ML estimates.

| Crystal | Functional | Remark | Unrelaxed work of separation [J/m²] |
|---|---|---|---|
| amorphous zirconia with a RhW metal gate | ML-DFT-r2SCAN | a learned potential made the glass | 2.54 |
| amorphous silica with a crystalline MoRe metal gate | ML-DFT-r2SCAN | a learned potential made the glass | 1.68 |
| amorphous hafnium oxide with a BiNi metal gate, interfacial oxygen 2 nm⁻² | ML-DFT-r2SCAN | a learned potential made the glass | 1.00 |
| amorphous hafnium silicate with a crystalline TiZrC2 metal gate, interfacial oxygen 4.5 nm⁻² | ML-DFT-r2SCAN | a learned potential made the glass | 2.28 |
| amorphous zirconia with a crystalline W3Nb metal gate | ML-DFT-r2SCAN | a learned potential made the glass | 3.30 |
| amorphous hafnium oxide with a PdTa metal gate | ML-DFT-r2SCAN | a learned potential made the glass | 2.38 |
| amorphous zirconia with a largely disordered AlBa metal gate | ML-DFT-r2SCAN | a learned potential made the glass | 2.61 |
| CrNb on amorphous Al2O3 | ML-DFT-r2SCAN | a learned potential made the glass | 2.66 |
| amorphous alumina with a crystalline TiAlN2 metal gate, interfacial oxygen 4.5 nm⁻² | ML-DFT-r2SCAN | a learned potential made the glass | 4.66 |
| Cu3Ti on amorphous SiO2 | ML-DFT-r2SCAN | a learned potential made the glass | 0.99 |
| amorphous alumina with a crystalline Zr3TiN4 metal gate, interfacial oxygen 2 nm⁻² | ML-DFT-r2SCAN | a learned potential made the glass | 3.33 |
| largely disordered Ta3Zn on amorphous Al2O3 with 7 O/nm² between them | ML-DFT-r2SCAN | a learned potential made the glass | 2.13 |
| amorphous alumina with a Lu3Si metal gate, interfacial oxygen 4.5 nm⁻² | ML-DFT-r2SCAN | a learned potential made the glass | 3.58 |
| Co on amorphous HfSiO4 | ML-DFT-r2SCAN | a learned potential made the glass | 1.18 |
| amorphous zirconia with a largely disordered AlY metal gate, interfacial oxygen 4.5 nm⁻² | ML-DFT-r2SCAN | a learned potential made the glass | 3.90 |
| largely disordered La3Mo on amorphous ZrO2 with 4.5 O/nm² between them | ML-DFT-r2SCAN | a learned potential made the glass | 4.21 |